Estimates, from a fitted model

# ML-estimated ΔH_f [eV per atom]
Fe1 Ho1 Se3: -1.2
SiAl2: 0.00
ScBr3 (scandium bromide): -2.0
Bi0.04Y0.96FeO2.968: -2.8
Eu1 Fe4: 0.03
Si3 W1: -0.25
Be2 Se4 Si1: -0.80
Cl2 F12 Mn7: -2.8
C1 O3 Pd1 [R-3c]: -1.1
Y2 Zr3: -0.09
Pd3 Zn1: -0.36
Nb1 O4 Ru1: -2.1
B2Ir: -0.17
KTiSe4: -1.0
La2 Sn1: -0.72
Ge1 Rh1 S1: -0.60
Fe4 Si3: -0.33
Ce3 Ga1 Mn1 S7: -1.9
Ta1 Ti2: -0.02
Pd3 Se4: -0.31
V12O29: -2.3
SnP2O6 (tin(II) metaphosphate): -2.2
In3 Nb5: -0.07
C1 Sb1: 0.41
FeSc2Se4: -1.4
Sb2Ga: -0.14
Al3 As4 P1: -0.44
Ba2 Nb1 Te6 Tm1: -1.3
Sb5 Sr1: -0.39
NiSe0.2225S0.6675: -0.46
Br2 Li4 Mg1 O2: -2.2